Surrogate-model predictions

At the ML-HSE06 level, Ta at a site normally held by Hf adjacent to Nb occupying one Hf site in polar orthorhombic HfO2 shows a binding energy for E_F pinned at the conduction band's bottom of -1.39 eV. At the surrogate HSE06 level, the first-neighbour pair formed by Ti substituting for Al and a single Cr interstitial in sapphire (Al2O3) shows a neutral binding energy of 1.07 eV.